These calculated values have been blurred a little, so none is exact

Q: What does approximate DFT-HSE06 give for the Si(Hf)-W(Hf) complex in monoclinic HfO2?
A: The complex binding energy (Si(Hf)′ + W(Hf)′ -> (Si(Hf)–W(Hf))′′, positive if bound) is 0.34 eV.